Ti2MnPtO6 (space group Pnma) | ML-r2SCAN+U | hole eff. mass 4 mₑ
Ti5Ge4 (space group Pnma) | ML-DFT (PBEsol) | resistivity ρ at 300 K 106 micro-ohm cm
C6H5O3PPb (space group Cc) | ML-hybrid DFT (HSE06) | predicted E$_{gap}$ 4.6 eV
RaIn4Se7 (space group Pmn21), Ra migration by the vacancy mechanism, charge: 2, path: the easiest | ML-r2SCAN+rVV10 on a learned potential's paths | E$_{mig}$ 1.3 eV
tetragonal ordered Cs$_{1.5}$Rb$_{0.5}$Cd$_3$Te$_3$Se (space group P4/mmm) | ML-DFT (r2SCAN) | ε$_∞$ (r2SCAN) 5.6
triclinic AgMg$_3$GaS$_5$ (space group P1) | ML-DFT (r2SCAN) | B$_0$ 61 GPa
amorphous Si79Mg16Sr5 oxynitride with 34% N | an ML model of a learned potential | density ρ 2.8 g/cm³
amorphous 69.1MgO-27.8ZnO-3.1Nb$_2$O$_5$ (mol%) | ML-r2SCAN+rVV10 (remark: a learned potential made the glass) | density ρ 3.9 g/cm³